Surrogate-model predictions

| Formula | Theory | Remark | Work of separation [J m⁻²] |
|---|---|---|---|
| B2 ErMg(110)/cubic NbC(100) junction | ML-estimated r2SCAN+rVV10 | - | 2.69 |
| P63/mmc TiSe(10-10) on R-3m CdCl2(0001) | ML-estimated r2SCAN+rVV10 | this method failed a lab check: work of separation | 0.2 |
| tetragonal Zr5Te4(110)/hexagonal Mg(10-11) junction | ML-estimated r2SCAN+rVV10 | - | 1.02 |
| Pnma SrNbO3(010) on P4/nmm HfSiS(001) | ML-estimated r2SCAN+rVV10 | - | 1.2 |
| I4/mcm Hf2Ge(101) on P63/mmc La(0001) | ML-estimated r2SCAN+rVV10 | - | 2.51 |
| tetragonal TaO2(100)/orthorhombic Ca2SiO4(100) junction | ML-estimated r2SCAN+rVV10 | this method failed a lab check: work of separation | 1.58 |
| marcasite-type NiSb2(101)/cubic YP(100) junction | ML-estimated r2SCAN+rVV10 | - | 0.84 |
| trigonal La2O3(0001)/trigonal CaMg2Bi2(0001) junction | ML-estimated r2SCAN+rVV10 | - | 1.2 |
| tetragonal TaO2(110)/orthorhombic Ni2Ge(100) junction | ML-estimated r2SCAN+rVV10 | - | 1.53 |
| monoclinic Ta2Se3(10-1)/monoclinic ScTaO4(010) junction | ML-estimated r2SCAN+rVV10 | this method failed a lab check: work of separation | 0.31 |
| P-3m1 Ho2O2Se(0001) on C2/c Bi2Ti4O11(20-1) | ML-estimated r2SCAN+rVV10 | - | 0.83 |
| cubic MgPd(100)/cubic YN(100) junction | ML-estimated r2SCAN+rVV10 | this method failed a lab check: work of separation | 1.71 |